Surrogate-model predictions.

K2Li12Pd3F16 (I4/m) / ML-r²SCAN / estimated bandgap: 0.76 eV
amorphous Hf0.67B0.14Te0.15In0.04O1.91 / ML-r2SCAN+rVV10 (remark: a learned potential made the glass) / Young's modulus E: 108 GPa
AgBi2CuO2S2 (P-4m2) / ML-r²SCAN / effective mass of electrons: 0.31 m0
Ba3Ge4Si2 (P-42m) / ML-r2SCAN, quasi-harmonic to first order / average linear CTE at room temperature (r2SCAN): 16.6 10⁻⁶/K
amorphous Cu0.61La0.39 / ML-r²SCAN (remark: a learned potential made the glass) / formation energy per atom: -0.12 eV/atom
ordered GeIn0.5Al0.5TeSe (C2), Fe-for-In substitution (Fe_In) / ML-r2SCAN+rVV10 with HSE06 band edges (remark: further charges may be stable) / acceptor ionization energy (0/-): 0.50 eV
As2InPSc2Se3 (Cc), at 300 K / ML-r2SCAN+rVV10 / lattice thermal conductivity κ_pure of isotopically pure material: 1.82 W/m·K
Na2HgO2 (I4/mmm) / ML-r²SCAN (remark: without LO-TO splitting) / ω_max(Γ): 630 cm-1
La8InGa2 (C2/m) / ML-r²SCAN / bulk modulus B: 36.4 GPa
strontium magnesium molybdate (P-1) / ML-GW (G0W0 from r2SCAN) / estimated bandgap: 4.00 eV
CoInRuTa (F-43m) / ML-r²SCAN / average linear thermal expansion coefficient at room temperature: 7.9 10⁻⁶/K
amorphous Nb79Si10Ti6W5 oxide / ML-r²SCAN (remark: a learned potential made the glass) / static relative permittivity ε_r: 19.6